# Approximate values from a learned model (not simulated directly)

According to ML-r²SCAN, one aluminum and one mercury atom with their lattice sites swapped in Al$_2$GaFeSi$_2$Hg$_2$As$_8$ (P-1) (charge: 0) has a swap energy ΔE$_{swap}$ for two nearby atoms of 0.04 eV.
At the ML-r²SCAN level, Bi and Ba on each other's sites in Ba3ScRhBi4 (I212121) (charge: 0) shows a swap energy ΔE$_{swap}$ for two nearby atoms of 2.89 eV.
According to ML-r2SCAN+rVV10, one manganese and one tellurium atom with their lattice sites swapped in Mn$_2$TiTe$_6$ (C2/m) (charge: 0) has a swap energy ΔE$_{swap}$ for two nearby atoms of 2.18 eV.
At the ML-r²SCAN level, Al and Pt on each other's sites in Pt3Al (Pmmn) (charge: 0) shows a swap energy ΔE$_{swap}$ for two nearby atoms of 1.26 eV.
According to ML-r²SCAN, one scandium and one germanium atom with their lattice sites swapped in YScGe$_2$ (Amm2) (charge: 0) has a swap energy ΔE$_{swap}$ for two nearby atoms of 3.45 eV.
At the ML-r2SCAN+U level, one chromium and one neodymium atom with their lattice sites swapped in Sr$_3$NdCrO$_6$ (R-3c) (charge: 0) shows a swap energy ΔE$_{swap}$ for two nearby atoms of 2.77 eV.
According to ML-r²SCAN, Ag and Pt on each other's sites in PtAg3 (Pm-3m) (charge: 0) has a swap energy ΔE$_{swap}$ for two nearby atoms of -0.02 eV.
At the ML-r2SCAN+U level, one ruthenium and one barium atom with their lattice sites swapped in Ba$_3$Sc$_4$Ni$_5$Ru$_6$O$_{32}$ (P-1) (charge: 0) shows a swap energy ΔE$_{swap}$ for two nearby atoms of 4.68 eV.
At the ML-r²SCAN level, Te and Na on each other's sites in NaAcOTe (P4/nmm) (charge: 0) shows a swap energy ΔE$_{swap}$ for two nearby atoms of 5.69 eV.
At the ML-r²SCAN level, one vanadium and one zinc atom with their lattice sites swapped in ZnV$_2$O$_6$ (C2/m) (charge: 0) shows a swap energy ΔE$_{swap}$ for two nearby atoms of 2.38 eV.
According to ML-r²SCAN, Ni and Sn on each other's sites in Ni6SnSb (Pmm2) (charge: 0) has a swap energy ΔE$_{swap}$ for two nearby atoms of 1.32 eV.
At the ML-r²SCAN level, one carbon and one titanium atom with their lattice sites swapped in ZrTi$_2$C (P3m1) (charge: 0) shows a swap energy ΔE$_{swap}$ for two nearby atoms of 7.80 eV.